Surrogate-model predictions

## P63/mmc WSe2(0001) on P21/m PbTi3O7(001)
surrogate r2SCAN+rVV10 results
work of separation W_sep: 0.32 J/m²